Learned estimates of DFT results for materials that may not exist:

crystal	functional	unrelaxed work of separation [J/m²]
Sb(01-12)/monolayer ZrS2	ML-r²SCAN+rVV10	0.4
graphite/monolayer MoS2	ML-r²SCAN+rVV10	0.3